1. ThSiSeS3 (C2), at 300 K: ML-r2SCAN isotope-pure lattice thermal conductivity (LTC) 1.7 W m-1 K-1
2. Mg4SnGe3Sb2P6 (P21): ML-r2SCAN isotropic average of the lattice thermal conductivity tensor at 300 K without isotopic disorder (phonon Boltzmann equation, r2SCAN meta-GGA) 9 W m-1 K-1
3. LiMgVO4 (lithium magnesium vanadium oxide) (P-1), temperature: 300: ML-r2SCAN isotropic average of the lattice thermal conductivity tensor at 300 K without isotopic disorder (phonon Boltzmann equation, r2SCAN meta-GGA) 5 W m-1 K-1
4. MgBeP4O12 (C2221), at 300 K: ML-r2SCAN isotope-pure lattice thermal conductivity (LTC) 2.6 W m-1 K-1
5. MgCa2O3 (magnesium calcium oxide) (R-3m), at 300 K: ML-r2SCAN isotope-pure lattice thermal conductivity (LTC) 10 W m-1 K-1
6. Cs3Mg7TlSn6Sb10 (R3c), temperature: 300: ML-r2SCAN isotropic average of the lattice thermal conductivity tensor at 300 K without isotopic disorder (phonon Boltzmann equation, r2SCAN meta-GGA) 0.5 W m-1 K-1
7. Zn2GeAs2Se (I-4m2), temperature: 300: ML-r2SCAN isotropic average of the lattice thermal conductivity tensor at 300 K without isotopic disorder (phonon Boltzmann equation, r2SCAN meta-GGA) 16 W m-1 K-1
8. Na3Mg2Si3SnO18 (C2), at 300 K: ML-r²SCAN+U isotope-pure lattice thermal conductivity (LTC) 2.0 W m-1 K-1
9. Cr4Ta2O9 (chromium tantalum oxide) (P-3c1), at 300 K: ML-r²SCAN+U isotope-pure lattice thermal conductivity (LTC) 10 W m-1 K-1
10. MgI2 (P-3m1), temperature: 300: ML-r²SCAN+rVV10 isotropic average of the lattice thermal conductivity tensor at 300 K without isotopic disorder (phonon Boltzmann equation, r2SCAN meta-GGA) 2.7 W m-1 K-1
11. MnSiVO4 (Cm), at 300 K: ML-r2SCAN isotope-pure lattice thermal conductivity (LTC) 9 W m-1 K-1
12. Ra3SrMg4F16 (radium strontium magnesium fluoride) (Cm): ML-r2SCAN isotropic average of the lattice thermal conductivity tensor at 300 K without isotopic disorder (phonon Boltzmann equation, r2SCAN meta-GGA) 1.1 W m-1 K-1
13. Cs6LaYTe6 (C2/c), at 300 K: ML-r2SCAN isotope-pure lattice thermal conductivity (LTC) 0.4 W m-1 K-1
14. SrTiFe2TeO8 (P312), temperature: 300: ML-r2SCAN isotropic average of the lattice thermal conductivity tensor at 300 K without isotopic disorder (phonon Boltzmann equation, r2SCAN meta-GGA) 3 W m-1 K-1
15. BaSr2O3 (P-3m1), at 300 K: ML-r2SCAN isotope-pure lattice thermal conductivity (LTC) 4 W m-1 K-1
16. WSeS (tungsten sulfide selenide) (P-3m1), at 300 K: ML-r²SCAN+rVV10 isotope-pure lattice thermal conductivity (LTC) 75 W m-1 K-1
17. Hg2CdZnS4 (mercury cadmium zinc sulfide) (P-42m), temperature: 300: ML-r²SCAN+rVV10 isotropic average of the lattice thermal conductivity tensor at 300 K without isotopic disorder (phonon Boltzmann equation, r2SCAN meta-GGA) 1.0 W m-1 K-1
18. RbCuSiS3 (C2/m), at 300 K: ML-r²SCAN+rVV10 isotope-pure lattice thermal conductivity (LTC) 1.0 W m-1 K-1
19. AgBS2 (I-42d), temperature: 300: ML-r2SCAN isotropic average of the lattice thermal conductivity tensor at 300 K without isotopic disorder (phonon Boltzmann equation, r2SCAN meta-GGA) 2.2 W m-1 K-1
20. GaMn3O8 (gallium manganese oxide) (P63mc), at 300 K: ML-r2SCAN isotope-pure lattice thermal conductivity (LTC) 18 W m-1 K-1
21. CaMg2Te3 (calcium magnesium telluride) (Cc): ML-r²SCAN+rVV10 isotropic average of the lattice thermal conductivity tensor at 300 K without isotopic disorder (phonon Boltzmann equation, r2SCAN meta-GGA) 1.6 W m-1 K-1
22. As4Pb3S6O6 (R-3m): ML-r²SCAN+rVV10 isotropic average of the lattice thermal conductivity tensor at 300 K without isotopic disorder (phonon Boltzmann equation, r2SCAN meta-GGA) 0.7 W m-1 K-1
23. Al2GeSe (Pna21), temperature: 300: ML-r2SCAN isotropic average of the lattice thermal conductivity tensor at 300 K without isotopic disorder (phonon Boltzmann equation, r2SCAN meta-GGA) 19 W m-1 K-1
24. KSrH4Rh (I4/mmm), at 300 K: ML-r2SCAN isotope-pure lattice thermal conductivity (LTC) 4 W m-1 K-1
25. PdAuSeO6 (C2/c), at 300 K: ML-r2SCAN isotope-pure lattice thermal conductivity (LTC) 12 W m-1 K-1
26. Cs4TiO4 (cesium orthotitanate) (I-4), at 300 K: ML-r2SCAN isotope-pure lattice thermal conductivity (LTC) 0.6 W m-1 K-1
27. Pu3CuSnS7 (plutonium copper tin sulfide) (P63), at 300 K: ML-r2SCAN isotope-pure lattice thermal conductivity (LTC) 1.3 W m-1 K-1
28. C12H12F3NO3S (P1), at 300 K: ML-r2SCAN isotope-pure lattice thermal conductivity (LTC) 1.2 W m-1 K-1
29. LiZnAlF6 (lithium zinc aluminum fluoride) (P321): ML-r²SCAN+rVV10 isotropic average of the lattice thermal conductivity tensor at 300 K without isotopic disorder (phonon Boltzmann equation, r2SCAN meta-GGA) 4 W m-1 K-1
30. Ac9Al8In3N20 (actinium aluminum indium nitride) (P3m1), temperature: 300: ML-r2SCAN isotropic average of the lattice thermal conductivity tensor at 300 K without isotopic disorder (phonon Boltzmann equation, r2SCAN meta-GGA) 3 W m-1 K-1
31. Fe4Cu2Ge3O12 (C2/m), at 300 K: ML-r²SCAN+U isotope-pure lattice thermal conductivity (LTC) 4 W m-1 K-1
32. Ra3MnO5 (I4/mcm), at 300 K: ML-r²SCAN+U isotope-pure lattice thermal conductivity (LTC) 1.0 W m-1 K-1